# Properties predicted by machine learning for known or invented materials (not calculations)

ML-DFT (r2SCAN) run on Sr2TiSnO6 (space group C2/m), (20-1) surface, from the bulk band edges finished: ionization potential = 5.3 eV
ML-r2SCAN+U run on PrVCoO4 (101) (space group #142), from the bulk band edges (remark: 4f levels left out) finished: ionization potential = 3.5 eV
ML-r2SCAN+rVV10 run on In4Ga2GeSb2Te6 (space group P21/c), (001) surface, from the bulk band edges finished: ionization potential = 5.0 eV
ML-DFT (r2SCAN) run on Ca4ZrO6 (space group R-3c), (10-11) surface, from the bulk band edges finished: ionization potential = 4.9 eV
ML-hybrid DFT (HSE06) run on NaSnP (110) (space group #124), from the bulk band edges finished: ionization potential = 3.8 eV
ML-r2SCAN+rVV10 run on BaNa3Li4As3 (space group Cc), (21-1) surface, from the bulk band edges finished: ionization potential = 2.9 eV
ML-r2SCAN+rVV10 run on P2Se3 (021) (space group #14), from the bulk band edges finished: ionization potential = 5.7 eV
ML-DFT (r2SCAN) run on LiGa2TaN4 (010) (space group #7), from the bulk band edges finished: ionization potential = 5.6 eV
ML-r2SCAN+rVV10 run on K3Sb (space group Pm-3m), (211) surface, from the bulk band edges finished: ionization potential = 2.3 eV
ML-DFT (r2SCAN) run on KInS2 (001) (space group #140), from the bulk band edges finished: ionization potential = 4.4 eV
ML-hybrid DFT (HSE06) run on Si3Ni10Ge2O20 (-111) (space group #2), from the bulk band edges finished: ionization potential = 7.1 eV
ML-hybrid DFT (HSE06) run on K3Ag3Sb2 (011) (space group #66), from the bulk band edges finished: ionization potential = 3.6 eV
ML-hybrid DFT (HSE06) run on C12H10Cl3N2Sb (100) (space group #2), from the bulk band edges finished: ionization potential = 6.2 eV
ML-r2SCAN+rVV10 run on ordered Zn0.75Hg0.25Te (111) (space group #215), from the bulk band edges finished: ionization potential = 5.3 eV
ML-DFT (r2SCAN) run on Y11FeF36 (010) (space group #1), from the bulk band edges finished: ionization potential = 8.9 eV
ML-DFT (r2SCAN) run on AgBiSnTe3 (space group P21/m), (100) surface, from the bulk band edges finished: ionization potential = 4.7 eV
ML-r2SCAN+U run on Fr3MnF7 (110) (space group #127), from the bulk band edges finished: ionization potential = 5.9 eV
ML-hybrid DFT (HSE06) run on BaMo2O6 (001) (space group #12), from the bulk band edges finished: ionization potential = 2.8 eV
ML-hybrid DFT (HSE06) run on Ba2CuAgAs2 (11-24) (space group #187), from the bulk band edges finished: ionization potential = 3.0 eV
ML-hybrid DFT (HSE06) run on RbSbClF3 (space group I-42m), (101) surface, from the bulk band edges finished: ionization potential = 7.0 eV
ML-r2SCAN+rVV10 run on SnTeS3 (012) (space group #14), from the bulk band edges finished: ionization potential = 5.3 eV
ML-r2SCAN+rVV10 run on Cs6SnS4 (10-10) (space group #186), from the bulk band edges finished: ionization potential = 1.9 eV
ML-DFT (r2SCAN) run on Li2MnGaN4 (space group I-4), (102) surface, from the bulk band edges finished: ionization potential = 5.0 eV
ML-r2SCAN+rVV10 run on K3Nb2Br9 (0001) (space group #194), from the bulk band edges finished: ionization potential = 4.7 eV
ML-hybrid DFT (HSE06) run on GdCu3O3 (110) (space group #56), from the bulk band edges finished: ionization potential = 5.3 eV
ML-hybrid DFT (HSE06) run on BaMn2Sb2 (101) (space group #139), from the bulk band edges finished: ionization potential = 4.5 eV
ML-hybrid DFT (HSE06) run on SnBi2F8 (001) (space group #12), from the bulk band edges finished: ionization potential = 7.2 eV
ML-hybrid DFT (HSE06) run on Mg2ZnCdS4 (102) (space group #121), from the bulk band edges finished: ionization potential = 7.0 eV
ML-DFT (r2SCAN) run on Nd2Ti2O7 (110) (space group #12), from the bulk band edges (remark: 4f levels left out) finished: ionization potential = 6.7 eV
ML-DFT (r2SCAN) run on RbKIrF6 (space group P312), (11-20) surface, from the bulk band edges finished: ionization potential = 6.0 eV
ML-hybrid DFT (HSE06) run on Mg2BN2Br (010) (space group #15), from the bulk band edges finished: ionization potential = 6.2 eV
ML-hybrid DFT (HSE06) run on ordered CaTe0.5S0.5 (02-21) (space group #166), from the bulk band edges finished: ionization potential = 4.8 eV